# Values estimated by a neural network for materials that may not exist

We ran ML-r2SCAN+rVV10 on triclinic C26H26Br2N4O2 in P-1, triclinic and found that its ΔE(VB1–VB2) is 0.058 eV.

We ran ML-r2SCAN+rVV10 on monoclinic C6H2O2N2Au2 in P21/c, monoclinic and found that its ΔE(VB1–VB2) is 0.016 eV.